Calculated results with some random noise added

The H_i-v_La complex in hexagonal La2O3 (space group P-3m1, trigonal) was studied in approximate HSE06 (remark: the host may rearrange around v_La–H_i(0); the host may rearrange around v_La(0)), where its association energy (neutral pair from neutral constituents, energy released on pairing) equals 5.73 eV.

The N_O-La_Zr complex in ZrHfO4 (space group Pc, monoclinic) (ordered alloy) was studied in approximate HSE06 (remark: the host may rearrange around La_Zr–N_O(+6); La_Zr–N_O(+6) may not be converged; La_Zr–N_O(+4) has rearranged away from the named sites; La_Zr–N_O(+4) may not be converged), where its (+6/+4) thermodynamic transition level below the conduction band edge equals 4.9 eV.

Within approximate HSE06, the Si_Zr-N_O complex in monoclinic ZrO2 (space group P21/c, monoclinic) (remark: the host may rearrange around N_O–Si_Zr(+7); N_O–Si_Zr(+7) may not be converged) is found to have an association energy (Fermi level at the host's own trapped hole's level, energy released on pairing) of 2.04 eV.

The Mg_Hf-Ba_Hf complex in m-HfO2 was studied in approximate HSE06 (remark: the host may rearrange around Ba_Hf–Mg_Hf(0); the host may rearrange around Ba_Hf–Mg_Hf(-2)), where its (0/−2) thermodynamic transition level above the valence band edge equals 1.15 eV.

Within approximate HSE06, the Y_Al-Hf_Al complex in corundum (Al2O3) is found to have a (0/−1) thermodynamic transition level above the valence band edge of 7.48 eV.

The Sc_Si-F_C complex in 4H-SiC was studied in approximate HSE06, where its association energy (F_C• + Sc_Si′ -> (F_C–Sc_Si)×, energy released on pairing) equals 2.02 eV.

Within approximate HSE06, the S_N-O_N complex in AlN (remark: at or just beyond a band edge in HSE06) is found to have a (0/−1) thermodynamic transition level above the valence band edge of 5.83 eV.

The v_N-Mn_Ga complex in GaN was studied in approximate HSE06, where its (+3/+2) thermodynamic transition level above the valence band edge equals 0.07 eV.